Read every value below as a machine-learned estimate of what the stated method would give, not as a calculation or measurement. Some random noise has been added.

With surrogate HSE06, the pair stabilization energy (energy saved by combining two neutral defects into a neutral complex) for the V_S defect directly beside one P atom in place of a host Mo atom in monolayer MoS2 is about 2.9 eV.
With exchange and correlation described by surrogate r2SCAN, the bulk-to-interface transfer energy (dopant energy at the best interface site minus that in the semiconductor) for the C interstitial at the interface of Mo on Si(111) (remark: an idealized interface) is -2.3 eV.
For the interfacial dopant segregation energy of substitutional P where ZrB12 meets Si(110) (remark: an idealized interface), surrogate r2SCAN yields -0.57 eV.
Applied to Sb on a host lattice site at an interface site in the Ta2Co/Si(111) stack (remark: an idealized interface), surrogate r2SCAN gives the segregation energy (minimum dopant energy over interface sites minus its energy within the semiconductor) as -1.2 eV.
Surrogate HSE06 | B occupying one Ge site with the Y_Ge substitutional defect as its nearest neighbour in rutile GeO2 | pairing energy (isolated neutral defects minus neutral pair, positive if bound) | 1.1 eV
In this work, the interface segregation energy for an extra vanadium atom between lattice sites at an interface site in the TiSi2/SiGe(110) stack (remark: an idealized interface) at the surrogate r2SCAN level is -1.7 eV.
Within surrogate r2SCAN, the relaxed adhesion energy (work per area to split the interface, minimized over which surface keeps the impurity) for Pd(001) in contact with cubic perovskite-type SrMoO3(110) across an interface containing 3/4 ML of Al (remark: not checked against measurements) comes to 2.0 J/m2.
Modelling Ta at an interstitial site located at the Si(001)/NbB boundary (remark: an idealized interface) with surrogate r2SCAN, one finds that the energy of segregation (dopant at the optimal interface site minus dopant in the semiconductor) is -3.2 eV.
The entry for a layer of Pt(111) on a substrate of CeO2(111) (fluorite structure) with S at an areal density of 7.9 nm^-2 sandwiched between them (remark: not checked against measurements) records the surrogate r2SCAN relaxed separation work as 0.2 J/m².
The defect-pair binding energy (all species neutral, positive for attraction) obtained with surrogate HSE06 for the nearest-neighbour configuration of Sc at an interstitial site and the F-on-N substitution in bulk hexagonal BN is 3.3 eV.
Entry for Pt substituting for Si and one Y atom in place of a host Si atom on neighbouring sites in Si: surrogate HSE06 binding energy (cost of moving the two defects far apart, all species neutral) = 1.7 eV.
Using surrogate r2SCAN, we find that the relaxed work of adhesion for Pt(111) on Ni2B(101) (CuAl2 structure) with 7.3 atoms/nm² of H between them (remark: not checked against measurements) is 2.7 J/m².
Surrogate HSE06 | a substitutional Be atom in the first coordination shell of a single Nb interstitial in Ge (Fd-3m) | neutral binding energy (referenced to the two isolated neutral defects, positive if pairing is favoured) | about 1.8 eV
Our surrogate HSE06 estimate of the full dissociation energy (cost of separating the cluster into a vacancy and individual dopants, all neutral) for a complex of one vacancy and two Ga and two Bi on adjoining lattice sites in Si is 6.6 eV.
Density functional theory with surrogate r2SCAN+rVV10 puts the work of separation (relaxed separated slabs minus the joined interface, per unit area, with the impurity on its preferred side) for Cd(0001) on lithium niobate-type LiTaO3(11-20) with F at a coverage of 0.45 ML between them (remark: this method failed a lab check: a work of adhesion's change between two substrates) at about 1.2 J/m2.
For a system consisting of In(101) deposited over 7.6 P atoms per square nanometre on HfC(001) (rock salt structure) (remark: this method has passed no lab check, and failed one on pairs that react), the surrogate r2SCAN+rVV10 work of separation is 0.8 J/m².
With the surrogate r2SCAN functional, the solute segregation energy (energy with the dopant at its preferred interface site less that with it in the semiconductor) for an extra W atom between lattice sites at the Pd/Si(110) interface (remark: an idealized interface) works out to -2.3 eV.
What does surrogate r2SCAN give for the segregation energy (best interface site versus semiconductor bulk, negative values favour pile-up) of an interstitial S atom at the interface between C49-TiSi2 (C49) and Ge(110) (remark: an idealized interface)? -2.79 eV.
